ML estimates for known or invented materials (not calculations)

SrZr0.25Sn0.75O3/KTaO3 heterostructure, pseudomorphic on NdGaO3(001) by an ML model of a dielectric-dependent hybrid+SOC (remark: this method failed a lab check) -> electron barrier from the first layer into the second -1.65 eV
Sr0.5Ca0.5TiO3/KTa0.5Sb0.5O3 heterostructure, pseudomorphic on SrTiO3(001) by an ML model of a dielectric-dependent hybrid+SOC (remark: this method failed a lab check) -> electron barrier from the first layer into the second 1.01 eV
LaAlO3/Ba0.5Sr0.5Hf0.75Ti0.25O3 heterostructure, pseudomorphic on Ba0.5Pb0.5Sn0.5Ti0.5O3(001) by an ML model of a dielectric-dependent hybrid+SOC (remark: this method failed a lab check) -> electron barrier from the first layer into the second -0.89 eV
PbTiO3/YAl0.5Sc0.5O3 heterostructure, pseudomorphic on Sr0.5Pb0.5SnO3(001) by an ML model of a dielectric-dependent hybrid+SOC (remark: this method failed a lab check) -> electron barrier from the first layer into the second 2.99 eV
SrTiO3/NaNbO3 heterostructure, pseudomorphic on KTaO3(001) by an ML model of a dielectric-dependent hybrid+SOC (remark: this method failed a lab check) -> electron barrier from the first layer into the second -0.39 eV
β-(Al0.375Ga0.625)2O3/β-(In0.125Ga0.875)2O3 heterostructure, pseudomorphic on β-Al0.5Ga1.5O3(−201) by an ML model of a dielectric-dependent hybrid+SOC (remark: this method failed a lab check) -> electron barrier from the first layer into the second -0.68 eV
PbHfO3/AgNbO3 heterostructure, pseudomorphic on SrSnO3(001) by an ML model of a dielectric-dependent hybrid+SOC (remark: this method failed a lab check) -> electron barrier from the first layer into the second -1.19 eV
β-(Al0.75Ga0.25)2O3/β-Al0.75In0.5Ga0.75O3 heterostructure, pseudomorphic on β-Ga2O3(010) by an ML model of a dielectric-dependent hybrid+SOC (remark: this method failed a lab check) -> electron barrier from the first layer into the second -1.52 eV